Formula & Symmetry & Case & Method & Remark & Result \\
\hline
NaLiTi2H2F12 & P1, No. 1 & - & ML-r²SCAN & - & static dielectric constant 6.6 \\
β-Al1.25In0.25Ga0.5O3/β-Al1.5In0.25Ga0.25O3, coherently strained to (−201)-oriented β-Al1.25Ga0.75O3 & - & - & an ML model of a dielectric-dependent hybrid + SOC & this method failed a lab check & electron barrier from the first layer into the second 0.25 eV \\
largely disordered CrHf gate on a-ZrO2 & - & - & ML-r²SCAN & a learned potential made the glass & unrelaxed work of separation 4.62 J/m² \\
La4InBiN & Cmcm & (110) surface & ML-r²SCAN & - & adsorption energy of H by r2SCAN -0.89 eV \\
SrNb2O6 & Pbam, No. 55 & - & ML-HSE & - & estimated band gap 4.17 eV \\
CaH2P4O12 & P21/c, No. 14 & - & ML-r²SCAN & - & electron effective mass 0.55 m_e \\
(H3O)Br·H2O & P21/c & - & ML-r2SCAN+rVV10 & - & estimated band gap 4.97 eV \\
BaGe(PO4)2 & C2/m, No. 12 & - & ML-r2SCAN+U and HSE06 & - & static dielectric constant 9.0 \\
K2ZrSi3O9 & P63/m, No. 176 & In replacing K & ML-r2SCAN with HSE06 band edges & further charges may be stable & transition level above valence band (+1/0) 3.55 eV \\
SiGe (Ge content 75%)/SiGe (Ge content 93.75%), coherently strained to (110)-oriented Si0.75Ge0.25 & - & - & ML-HSE06 + SOC & this method failed a lab check & hole barrier from the first layer into the second -0.20 eV \\
InCrS3 & Pnma, No. 62 & - & ML-r2SCAN+rVV10 & - & electron effective mass 2.04 m_e \\
Mg2Zr5Sc8AlPb2 & I4/mcm, No. 140 & - & ML-r²SCAN & - & formation energy -0.21 eV/atom \\
Rh(001)/SiC(11−20) (4H type) stack & - & - & ML-r2SCAN+rVV10 with HSE06 band edges & - & electron barrier 1.79 eV \\
Ag(001) on BN(0001) (layered boron nitride structure) & - & - & ML-r2SCAN+rVV10 with HSE06 band edges & - & electron barrier 2.68 eV \\
Cs2Ga2(Te4O10)(TeO3)2 & P-1, No. 2 & - & ML-r²SCAN & - & hole mass 4.9 m_e \\
Ba4SiN4 & P-1, No. 2 & - & ML-r²SCAN & - & shear modulus 18.7 GPa \\